* Sc₂MoO₃(SO₃)₃ in P-1, triclinic: ML-r²SCAN elastic constant C66 37 GPa
* Ba3La4Mn2Zn3Ir8 in P-4m2: ML-r²SCAN elastic constant C66 29 GPa
* Ga₄Cr₄Hf in I4/mmm, tetragonal: ML-r²SCAN elastic constant C66 63 GPa
* ScRhCuAu in Pmmm, orthorhombic: ML-r²SCAN elastic constant C66 90 GPa
* LiFe₂Mo₃O₁₂ in P-1, triclinic: ML-r²SCAN+U elastic constant C66 26 GPa
* ScIr₂Zn₂ in I4/mmm, tetragonal: ML-r²SCAN elastic constant C66 80 GPa
* Tm₂PaCBi in P4/mmm, tetragonal: ML-r²SCAN elastic constant C66 49 GPa
* La2PtGe6 in C2/m: ML-r²SCAN elastic constant C66 56 GPa
* TaMoCo₂ in Amm2, orthorhombic: ML-r²SCAN elastic constant C66 109 GPa
* Mg₂Ni₄Hg₃Se₉ in Cc, monoclinic: ML-r²SCAN+rVV10 elastic constant C66 20 GPa
* NiZnBr2(BrH) in Cmc21: ML-r²SCAN+U elastic constant C66 14 GPa
* Ca₄N₂Se in Pbam, orthorhombic: ML-r²SCAN elastic constant C66 39 GPa
* Hf2TiS6 in C2/m: ML-r²SCAN+rVV10 elastic constant C66 25 GPa
* Sc₅Ag₄Si₆ in I2₁2₁2₁, orthorhombic: ML-r²SCAN elastic constant C66 64 GPa
* Ti₂GeSi in Amm2, orthorhombic: ML-r²SCAN elastic constant C66 126 GPa
* BaSr₂MnS₄ in Cmcm, orthorhombic: ML-r²SCAN+rVV10 elastic constant C66 28 GPa